Rough figures, taken from calculations and perturbed at random.

In the approximate DFT-r2SCAN description of a F atom occupying an O lattice site neighboring an O vacancy defect in hafnium(IV) oxide (HfO2) (Pca21, #29), the transition level above valence band (-1/-3) is about 4.58 eV.
This section concerns a B atom occupying an Al lattice site neighboring a Si atom occupying an Al lattice site in wurtzite aluminium nitride (P63mc, #186), whose binding energy (positive if they attract) (between neutral defects) in approximate DFT-HSE06 is about 0.9 eV.
Estimated binding energy (positive if they attract) (F_C(+3) + P_C(+1) → F_C–P_C(+4)) for a F atom occupying a C lattice site neighboring a P atom occupying a C lattice site in 4H-carborundum (remark: F_C–P_C(+4) may not be converged) (approximate DFT-HSE06): -1.19 eV.
For the lowest energy found relative to the nearest pair (charge +1, 4.26 Å apart) of a Ga atom occupying a Sn lattice site neighboring an O vacancy defect in tetragonal rutile tin(IV) oxide, approximate DFT-r2SCAN yields about 0.75 eV.
Next is Cl diffusing interstitially in zincblende indium monophosphide (singly negative), where approximate DFT-HSE06 puts the migration barrier (in all three dimensions) at about 1.0 eV.
Turning to a crystalline Ti3MoN4 gate on ZrO2, with 4.5 interfacial O atoms per nm² (remark: a learned potential made the glass; doubtful), the approximate r2SCAN with HSE06 band edges hole barrier amounts to 2.4 eV.
At the approximate DFT-HSE06 level, the migration barrier (along [0 0 1]) for Ca diffusing interstitially in zircon-type ZrSiO4 (doubly positive) is about 0.0 eV.
Approximate r2SCAN with HSE06 band edges predicts the hole barrier for CdZnTe2(001) with a Hf overlayer (remark: this method failed a lab check: a barrier's change between two contacts on one III–V crystal; this method failed a lab check: a barrier's change between two nitrides or other such compounds on Si or Ge) to be about 1.1 eV.
The segregation energy (from the interior of Si0.5Ge0.5) for interstitial sodium at the interface of Si0.5Ge0.5 grown on (111)-oriented silicon (0.65×10¹⁴ cm⁻²) (remark: the alloy is an ordered stand-in), according to approximate DFT-r2SCAN, is about -0.07 eV.
